formula & symmetry & case & method & result \\
\hline
W2Si3P6Se & P3m1, trigonal & for T = 300 K & ML-DFT-r2SCAN & lattice contribution to thermal conductivity in the isotopically pure limit 62 W/mK \\
TlNiPaS3 & Cmcm, orthorhombic & temperature: 300 & ML-DFT-r2SCAN & isotope-pure κph at T = 300 K, averaged over directions (BTE, r2SCAN) 1.26 W/mK \\